Task: estimate the ML-r²SCAN result for monoclinic O<sub>3</sub>MnAl<sub>3</sub> [C2/m, No. 12].
Answer: estimated band gap 0.00 eV